Neural-network predictions for real and hypothetical materials

* H24C25N4O11 in #2: ML-r2SCAN+rVV10 predicted band gap 2.11 eV
* Na4Ga3Ge3O13H in #173: ML-r2SCAN meta-GGA predicted band gap 3.81 eV
* NaHf4TiIr5Sb4Se2 in P3m1: ML-r2SCAN meta-GGA predicted band gap 0.00 eV
* MgB3 in #1: ML-r2SCAN meta-GGA predicted band gap 0.23 eV
* In12Sc6Ca2Ge3Te32 in #122: ML-r2SCAN+rVV10 predicted band gap 0.74 eV
* ordered Ba5.5Sr0.5As5 in #2: ML-r2SCAN meta-GGA predicted band gap 0.75 eV
* Bi2Zn5Te in #140: ML-r2SCAN+rVV10 predicted band gap 0.00 eV
* K2RbCsOBr2 in #107: ML-r2SCAN+rVV10 predicted band gap 1.37 eV
* Zn3Y2ONSe3Br in #11: ML-r2SCAN+rVV10 predicted band gap 2.30 eV
* Ge2S4F in #14: ML-r2SCAN+rVV10 predicted band gap 2.46 eV
* Au3Ru4Ta2C3 in #15: ML-r2SCAN meta-GGA predicted band gap 0.00 eV
* Pb3H2O4 in #92: ML-r2SCAN+rVV10 predicted band gap 2.95 eV
* AuRhTe4 in P2/m: ML-r2SCAN+rVV10 predicted band gap 0.00 eV
* SnY4Te2Se in #10: ML-r2SCAN+rVV10 predicted band gap 0.00 eV
* TiHfMgO5 in #15: ML-r2SCAN meta-GGA predicted band gap 3.66 eV
* Mo2TaN3 in #187: ML-r2SCAN meta-GGA predicted band gap 0.00 eV
* FeMnTaSc3Si2 in #47: ML-r2SCAN meta-GGA predicted band gap 0.00 eV
* Bi2GdCu2K in #164: ML-r2SCAN meta-GGA predicted band gap 0.00 eV
* WCu4Nb20TaHf6 in #64: ML-r2SCAN meta-GGA predicted band gap 0.00 eV
* Ti19Ge2S36 in P-3m1: ML-r2SCAN meta-GGA predicted band gap 0.00 eV
* Al2Sr4O7 in #194: ML-DFT (PBEsol) predicted band gap 2.54 eV
* Y3Si in #62: ML-r2SCAN meta-GGA predicted band gap 0.00 eV
* ordered CaNi2In0.5Al1.5 in #115: ML-r2SCAN meta-GGA predicted band gap 0.00 eV
* Sc2YIO8 in #65: ML-r2SCAN+U predicted band gap 2.38 eV